Estimates for ideal, clean interfaces

ML-r2SCAN+rVV10 gives a film of Ru (0001) on Sr3Ti2O7 (001) (remark: this method failed a lab check: work of separation) a work of separation W_sep of 0.99 J/m2.
ML-r2SCAN+rVV10 predicts that a film of BaNiO3 (10-10) on SiS2 (100) has a work of separation W_sep of 0.17 J/m2.
ML-r2SCAN+rVV10 predicts that P3121 Se(10-10) on I4/mmm Ca2ZnN2(110) has a work of separation W_sep of 0.59 J/m2.
ML-r2SCAN+rVV10 predicts that a film of Nb5Te4 (100) on YB6 (111) has a work of separation W_sep of 0.4 J/m2.
ML-r2SCAN+rVV10 predicts that a film of ScSi (010) on GaP (100) (remark: this method failed a lab check: work of separation) has a work of separation W_sep of 2.06 J/m2.
ML-r2SCAN+rVV10 predicts that a film of Ni2Si (001) on trigonal SiO2 (10-10) (remark: this method failed a lab check: work of separation) has a work of separation W_sep of 2.6 J/m2.
ML-r2SCAN+rVV10 gives a film of SrMg (100) on Ac (100) a work of separation W_sep of 1.72 J/m2.
ML-r2SCAN+rVV10 gives a film of Sr4As2O (001) on trigonal GeO2 (10-11) a work of separation W_sep of 1.68 J/m2.
ML-r2SCAN+rVV10 predicts that I4/mmm HfH2(101) on R-3m NaLuS2(10-14) (remark: this method failed a lab check: work of separation) has a work of separation W_sep of 0.72 J/m2.
ML-r2SCAN+rVV10 predicts that a film of rock-salt NbN (100) on HoS (100) has a work of separation W_sep of 1.41 J/m2.
ML-r2SCAN+rVV10 gives a film of YSb (100) on LaOS (110) (remark: this method failed a lab check: work of separation) a work of separation W_sep of 0.79 J/m2.
ML-r2SCAN+rVV10 predicts that a film of TiSi (001) on Er (0001) has a work of separation W_sep of 3.16 J/m2.
ML-r2SCAN+rVV10 gives a film of K (111) on AgScSe2 (10-10) (remark: this method failed a lab check: work of separation) a work of separation W_sep of 0.85 J/m2.
ML-r2SCAN+rVV10 gives a film of LaH2 (110) on TiO2 (112) (I41/amd) (remark: this method failed a lab check: work of separation) a work of separation W_sep of 1.33 J/m2.
ML-r2SCAN+rVV10 gives Ca(001) on CoSi(110) (FeSi structure) (remark: this method has passed no lab check, and failed one on pairs that react) a work of separation W_sep of 2.28 J/m2.
ML-r2SCAN+rVV10 predicts that a film of IrGe4 (0001) on Co2MnSi (111) has a work of separation W_sep of 3.68 J/m2.
ML-r2SCAN+rVV10 predicts that I4/mcm V5Si3(110) on Pa-3 MgSe2(110) (remark: this method failed a lab check: work of separation) has a work of separation W_sep of 2.78 J/m2.
ML-r2SCAN+rVV10 gives a film of YB2 (11-20) on KMgF3 (100) (remark: this method failed a lab check: work of separation) a work of separation W_sep of 1.31 J/m2.
ML-r2SCAN+rVV10 gives a film of La2Zr2O7 (110) on Cu2SiSe3 (010) a work of separation W_sep of 0.86 J/m2.
ML-r2SCAN+rVV10 predicts that a film of Mo (100) on ZnTe (100) (remark: this method failed a lab check: work of separation) has a work of separation W_sep of 2.34 J/m2.
ML-r2SCAN+rVV10 gives a film of PaIr3 (111) on RuP2 (010) (remark: this method failed a lab check: work of separation) a work of separation W_sep of 4.05 J/m2.
ML-r2SCAN+rVV10 gives Pt(001) on TiAl-ended Ti3AlC(001) (antiperovskite structure) (remark: this method has passed no lab check, and failed one on pairs that react) a work of separation W_sep of 5.28 J/m2.
ML-r2SCAN+rVV10 gives P-6m2 WC(10-10) on Pm-3m CsAu(100) (remark: this method failed a lab check: work of separation) a work of separation W_sep of 1.27 J/m2.
ML-r2SCAN+rVV10 predicts that a film of TbHg (110) on Ir2Si (010) has a work of separation W_sep of 3.5 J/m2.
ML-r2SCAN+rVV10 gives I41md NbAs(001) on P-3m1 HfTe2(0001) a work of separation W_sep of 1.88 J/m2.
ML-r2SCAN+rVV10 gives Fm-3m CaSe(100) on P21/c Ag2SiS3(001) a work of separation W_sep of 0.47 J/m2.
ML-r2SCAN+rVV10 predicts that a film of WC (11-20) on Ge (110) (remark: this method failed a lab check: work of separation) has a work of separation W_sep of 3.09 J/m2.
ML-r2SCAN+rVV10 gives a film of Hf2Te (001) on SrMg2N2 (0001) (remark: this method failed a lab check: work of separation) a work of separation W_sep of 1.08 J/m2.
ML-r2SCAN+rVV10 predicts that a film of Rb2PtCl6 (110) on orthorhombic perovskite BaTiO3 (010) has a work of separation W_sep of 0.32 J/m2.
ML-r2SCAN+rVV10 predicts that a film of YPt3 (100) on Ti2C (100) has a work of separation W_sep of 4.13 J/m2.
ML-r2SCAN+rVV10 predicts that a film of YMg (100) on Pd7Se4 (010) has a work of separation W_sep of 4.09 J/m2.
ML-r2SCAN+rVV10 predicts that I4/mcm Fe2B(101) on Fd-3m Si(110) (remark: this method failed a lab check: work of separation) has a work of separation W_sep of 3.37 J/m2.